Machine-learning estimates, not calculations

Ti8Se3 (001) grown on FeNi (001) was studied in ML-predicted r2SCAN+rVV10, where its interface separation energy equals 3.4 J m⁻².

P63/mcm Zr5Si3(10-11) on Fm-3m PbTe(111) was studied in ML-predicted r2SCAN+rVV10 (remark: this method failed a lab check: work of separation), where its interface separation energy equals 2.1 J m⁻².

P21/c TaON(11-1) on Fm-3m RbCl(100) was studied in ML-predicted r2SCAN+rVV10, where its interface separation energy equals 0.5 J m⁻².

Within ML-predicted r2SCAN+rVV10, Y2C3 (110) grown on IrAs3 (110) (remark: this method failed a lab check: work of separation) is found to have an interface separation energy of 3.1 J m⁻².

Within ML-predicted r2SCAN+rVV10, Zn2V2O7 (021) grown on AgAlS2 (110) is found to have an interface separation energy of 0.8 J m⁻².

Within ML-predicted r2SCAN+rVV10, cubic NbN (100) grown on MnIr (110) is found to have an interface separation energy of 3 J m⁻².

Within ML-predicted r2SCAN+rVV10, FePt (101) grown on Pt2Ge (10-10) is found to have an interface separation energy of 3.3 J m⁻².

Within ML-predicted r2SCAN+rVV10, Rh (111) grown on Mo3Si (100) is found to have an interface separation energy of 5 J m⁻².

Within ML-predicted r2SCAN+rVV10, Re(0001) on CaMoO4(112) (scheelite structure) (remark: this method failed a lab check: a work of adhesion's change between two substrates) is found to have a work of interfacial separation per unit area of 1 J m⁻².

V5Si3 (100) grown on PdHg (101) was studied in ML-predicted r2SCAN+rVV10, where its interface separation energy equals 3 J m⁻².

Within ML-predicted r2SCAN+rVV10, the Zn (0001)/tugarinovite-structured WO2 (100) interface (remark: this method has passed no lab check, and failed one on pairs that react) is found to have a work of interfacial separation per unit area of 0.8 J m⁻².

Within ML-predicted r2SCAN+rVV10, ScRh3 (111) grown on ZnO (0001)A (remark: this method failed a lab check: work of separation) is found to have an interface separation energy of 2.5 J m⁻².